Estimates for ideal, clean interfaces

Within ML-predicted r²SCAN+rVV10, Ag(111) on CaWO4(001) (scheelite structure) (remark: this method failed a lab check: a work of adhesion's change between two substrates) is found to have a work of separation of 0.47 J m⁻².